Surrogate-model predictions

[ML-estimated r2SCAN+rVV10] NiSb(10-10) [P63/mmc]/TaNi2(001) [I4/mmm]: work of separation = 2.8 J/m²
[ML-estimated r2SCAN+rVV10] LaGa2(0001) [P6/mmm]/AgAlTe2(110) [I-42d] (remark: this method failed a lab check: work of separation): work of separation = 1.8 J/m²
[ML-estimated r2SCAN+rVV10] Pm-3m ErMg(100) on P63/mmc Tc(10-10): work of separation = 3.4 J/m²
[ML-estimated r2SCAN+rVV10] P21/m MoTe2(001) on P63/mcm Mn5Ge3(10-10): work of separation = 0.8 J/m²
[ML-estimated r2SCAN+rVV10] Fm-3m HfC(100) on Pm-3m ScAl3(100): work of separation = 2.3 J/m²
[ML-estimated r2SCAN+rVV10] I41/amd ThSiO4(110) on I4/mcm RbN3(101): work of separation = 0.8 J/m²
[ML-estimated r2SCAN+rVV10] RuAl(100) [Pm-3m]/K2UO4(001) [I4/mmm] (remark: this method failed a lab check: work of separation): work of separation = 0.9 J/m²
[ML-estimated r2SCAN+rVV10] In(101) coating on O-terminated delafossite-structured PtCoO2(0001) (remark: this method has passed no lab check, and failed one on pairs that react): work of separation = 2.8 J/m²
[ML-estimated r2SCAN+rVV10] Ni(001) coating on fluorite-structured PbF2(111) (remark: this method failed a lab check: a work of adhesion's change between two substrates): work of separation = 1 J/m²
[ML-estimated r2SCAN+rVV10] RuAl(110) [Pm-3m]/Co2FeAl(110) [Fm-3m]: work of separation = 4.2 J/m²
[ML-estimated r2SCAN+rVV10] PdSi(111) [Pnma]/TaTe4(100) [P4/mcc]: work of separation = 1 J/m²
[ML-estimated r2SCAN+rVV10] RuS2(100) [Pa-3]/CaZrO3(010) [Pnma]: work of separation = 1 J/m²
[ML-estimated r2SCAN+rVV10] Pnma IrGe(011) on Fd-3m YIr2(110): work of separation = 3.7 J/m²
[ML-estimated r2SCAN+rVV10] Au(100) [Fm-3m]/ScAl3N4(010) [Cm] [wurtzite (11-20)] (remark: this method failed a lab check: work of separation): work of separation = 1.5 J/m²
[ML-estimated r2SCAN+rVV10] Cu(111) [Fm-3m]/Ti3O(10-11) [P-31c]: work of separation = 3.4 J/m²
[ML-estimated r2SCAN+rVV10] P63/mmc Re(0001) on Pnma ScAlO3(100) (remark: this method failed a lab check: work of separation): work of separation = 1.7 J/m²
[ML-estimated r2SCAN+rVV10] P213 CoSi(110) on Ibam SiSe2(010) (remark: this method failed a lab check: work of separation): work of separation = 0.3 J/m²
[ML-estimated r2SCAN+rVV10] Mo5Si3(110) [I4/mcm]/Ti3InN(110) [Pm-3m]: work of separation = 4.1 J/m²
[ML-estimated r2SCAN+rVV10] MoP(10-11) [P-6m2]/ThGe(100) [Fm-3m]: work of separation = 3.2 J/m²
[ML-estimated r2SCAN+rVV10] LaZn(111) [Pm-3m]/In(101) [I4/mmm]: work of separation = 2 J/m²
[ML-estimated r2SCAN+rVV10] B(11-20) [R-3m]/ScAlO3(100) [Pnma]: work of separation = 3.1 J/m²
[ML-estimated r2SCAN+rVV10] Sn(101) [I41/amd]/Co2Si(100) [Pnma]: work of separation = 3.3 J/m²
[ML-estimated r2SCAN+rVV10] Li(110) coating on aluminium diboride-structured ScB2(10−11) (remark: this method has passed no lab check, and failed one on pairs that react): work of separation = 1.9 J/m²
[ML-estimated r2SCAN+rVV10] TbTe(100) [Fm-3m]/Ru2B3(10-11) [P63/mmc]: work of separation = 2.3 J/m²